A fitted model's guesses for known or invented materials (not calculations).

ML-r2SCAN predicts that Ga2Al3B13P18 (Fmm2, #42) has a cell volume per atom of 14.0 Å3/atom.

ML-r2SCAN+rVV10 predicts that Pt3Tl2Sb2O12 (C2/m, #12) has a cell volume per atom of 15.1 Å3/atom.